Machine-learning estimates, not calculations

## Pnma PdSi(011) grown on P212121 BaSiO3(001)
estimated r2SCAN+rVV10 results
remark: this method failed a lab check: work of separation
work of separation: 1.26 J/m²